neodymium pyrosilicate (P21/c, no. 14) was studied in ML-HSE06 (remark: 4f levels left out), where its estimated band gap Eg equals 6.67 eV. Within ML-HSE06, Sr6Mg2CoSbO12 (C2/c) is found to have an estimated band gap Eg of 3.16 eV.